HgP4 [P41212] was studied in ML-r2SCAN, where its formation energy per atom equals 0.0 eV atom⁻¹.
Ca2AlTaS6 [P-1] was studied in ML-r2SCAN, where its formation energy per atom equals -1.6 eV atom⁻¹.